Please note that all values here are machine-learned estimates of the indicated method's results, not actual calculations or measurements. Some random noise has been added.

What does estimated HSE06 hybrid DFT give for the E_b (neutral defects, > 0 is attractive) of a vacancy of As next to Pt on Ga's site in zinc-blende GaAs (F-43m)? about 2.0 eV.
Within the estimated HSE06 hybrid DFT approximation, the binding energy (positive if they attract) (between neutral defects) for As on Ge's site next to Sn on Ge's site in rutile GeO2 (P42/mnm) takes the value 0.6 eV.
For a defect pair of a substitutional Cl dopant and a substitutional Bi dopant in diamond cubic silicon, we find the estimated HSE06 hybrid DFT binding energy (neutral defects, > 0 is attractive) to be 1.48 eV.
What does estimated HSE06 hybrid DFT give for the binding energy (neutral defects, energy released on pairing) of a Pd-for-B substitution complexed with a Cu-for-B substitution in BN (F-43m)? 1.2 eV.
The estimated HSE06 hybrid DFT number for the pairing energy (positive = bound) for neutral pair from neutral constituents of a substitutional Sb impurity at the Hf site next to F at an interstitial site (Sb_Hf–F_i) in zircon-type hafnium(IV) silicate is 5.3 eV.
The short answer is that the estimated r2SCAN meta-GGA segregation energy per atom (most stable interface position minus a position inside the semiconductor) for the Fe interstitial placed at the TiNi$_{2}$Ga-on-silicon(111) interface (remark: an idealized interface) is -1.51 eV.
At the estimated r2SCAN meta-GGA level, the separation energy per unit area (after relaxation, impurity kept on the side that minimizes the energy) for tin(100) on dinickel boride (101) with Cl at 8.8 atoms per nm² between them (remark: not checked against measurements) is about 0.4 J/m2.
Here the relaxed separation work (lower of the values for leaving the impurity on the film or on the substrate) for the palladium(001)-on-corundum-type alumina(11$\bar{2}$0) interface carrying an amount of Zr equivalent to 3/4 ML (remark: not checked against measurements) is given by estimated r2SCAN meta-GGA as 2.1 J/m2.
Note that the estimated r2SCAN+rVV10 relaxed interfacial work of separation for the indium(101)/titanium monosilicide (001) junction incorporating a sheet density of 6.8e14 H atoms per cm² (remark: this method has passed no lab check, and failed one on pairs that react) is 1.3 J/m2.
Q: What is the estimated r2SCAN meta-GGA dopant segregation energy (positive if the dopant prefers the semiconductor interior to every interface site) for a single Pt interstitial at the SiGe(001) face beneath a layer of YZn (remark: an idealized interface)? A: -2.8 eV.
The pairing energy for neutral defects (positive if bound) for a Zn–Ag defect pair (Zn_i–Ag_i) in β-Si3N4, according to estimated HSE06 hybrid DFT, is 0.8 eV.
Property: binding energy (> 0 is attractive) for neutral pair from neutral constituents; system: a pair made of Cu on the Si site and interstitial C (Cu<sub>Si</sub>–C<sub>i</sub>) in zinc-blende Si<sub>0.5</sub>Ge<sub>0.5</sub> (an ordered alloy); estimated HSE06 hybrid DFT value: 1.5 eV.
If estimated HSE06 hybrid DFT is used for the Nb_{i}–Zr_{N} complex in sinoite (disilicon dinitride oxide), the resulting complex binding energy (neutral pair from neutral constituents, positive means attraction) is 3.7 eV.
With exchange and correlation described by estimated r2SCAN meta-GGA, the work of separation (relaxed separated slabs minus the joined interface, per unit area, with the impurity on its preferred side) for an interface holding 8.9e14 O atoms per square centimetre between palladium(001) and vanadium monoboride (101) (remark: not checked against measurements) is 0.2 J/m2.
